Estimates, from a fitted model

ML-estimated fundamental band gap [eV]
SiGe$_{3}$Sb$_{4}$Se$_{11}$ | 1.14
AgBiS1.56Se0.44 | 0.81
NiIr2O4 | 1.47
LiYTe$_{2}$O$_{6}$ | 3.86
Sc12Cd3Fe3HgS25 | 1.51
W$_{2}$BiLuO$_{9}$ | 3.25
Tm$_{2}$Ba$_{3}$O$_{5}$F$_{2}$ | 5.36
Ca$_{0.16}$Eu$_{1.84}$MnGe$_{2}$S$_{6}$O | 2.37
Nb$_{0.9}$IrSnC$_{0.1}$ | 0.92
NdGdScO$_{4}$Br | 4.62
BeCdTe2 | 2.50
CuMoSO | 1.17
Ag$_{3}$Ta$_{2}$Rb$_{3}$S$_{8}$ | 2.62
Cd$_{3}$TlSb$_{2}$I$_{3}$ | 1.72
Au$_{6}$Fe$_{3}$Ga$_{3}$Ta$_{2}$O$_{23}$ | 1.97
Cd0.92Zn0.08Te | 1.56
Br$_{1.2}$N$_{0.8}$O$_{5}$ | 4.03
Dy$_{3.85}$Lu$_{0.15}$Ge$_{2}$S$_{3}$O$_{7}$ (I4$_{1}$/amd) | 3.27
FeZn$_{2}$SO$_{6}$ | 3.60
K2ZnGe3Se8 | 2.31
Ni$_{0.2}$Ba$_{0.8}$C$_{2}$O$_{2}$N$_{2}$ | 3.70
K2FeSnSe4 | 1.41
Cd(LiO)2 | 3.78
YAg2Br3 | 2.82
NiH$_{4}$Br$_{0.16}$I$_{1.84}$O$_{8}$ | 3.35
RuSe0.1176S1.8424 | 1.34
La$_{2.57}$Ca$_{0.43}$Te$_{4}$ | 1.05
Cd0.29Hg0.71Te | 0.18
Rb$_{2}$Cd$_{3}$B$_{16}$O$_{27.9}$S$_{0.1}$ | 4.76
Na$_{2}$SnAs$_{2}$S$_{6}$ (P$\bar{3}$) | 1.87
SnN2O6 (P21) | 4.21
GdCo$_{0.7}$Mg$_{0.3}$In$_{5}$O$_{10}$ | 2.94